Estimated by a model fitted to DFT

With ML-predicted HSE06 hybrid DFT, we obtain for Sn on Al's site next to Zr on Al's site in alpha-Al2O3 (R-3c) a binding energy (positive if they attract) (Sn_Al(-1) + Zr_Al(+1) → Sn_Al–Zr_Al(0)) of 1.63 eV. Calculations on interstitial Co next to interstitial Na in hexagonal La2O3 (P-3m1) with ML-HSE06 hybrid DFT yield a binding energy (positive if they attract) (Co_i(0) + Na_i(+1) → Co_i–Na_i(+1)) of 0.14 eV. With ML-predicted HSE06 hybrid DFT, we obtain for a defect pair of substitutional tantalum on the calcium site and a fluorine vacancy defect (TaCa–VF) in fluorite CaF$_2$ a binding energy (positive if they attract) (Ta_Ca(+1) + v_F(0) → Ta_Ca–v_F(+1)) of 0.65 eV. Calculations on Cd on B's site next to interstitial H in BN (F-43m) with estimated HSE06 hybrid DFT yield a binding energy (positive if they attract) (Cd_B(-1) + H_i(-1) → Cd_B–H_i(-2)) of -0.16 eV. Calculations on a defect pair of substitutional magnesium on the gallium site and interstitial sodium ($\mathrm{Mg_{Ga}}$–$\mathrm{Na_{i}}$) in monoclinic Ga$_2$O$_3$ with estimated HSE06 hybrid DFT yield a binding energy (positive if they attract) (Fermi level at mid-gap) of 0.62 eV. With ML-predicted HSE06 hybrid DFT, we obtain for a defect pair of substitutional carbon on the hafnium site and interstitial cobalt ($\mathrm{C_{Hf}}$–$\mathrm{Co_{i}}$) in m-HfO$_2$ a binding energy (positive if they attract) (Fermi level at the conduction band's bottom) of 2.37 eV. With ML-estimated HSE06 hybrid DFT, we obtain for a defect pair of substitutional chlorine on the nitrogen site and substitutional scandium on the gallium site (ClN–ScGa) in α-GaN a binding energy (positive if they attract) (Fermi level at the valence band's top) of 0.18 eV. With estimated HSE06 hybrid DFT, we obtain for a defect pair of substitutional hafnium on the gallium site and an arsenic vacancy defect (HfGa–VAs) in zinc blende GaAs (F$\bar{4}$3m) a binding energy (positive if they attract) (Hf_Ga(+1) + v_As(+1) → Hf_Ga–v_As(+2)) of 0.15 eV.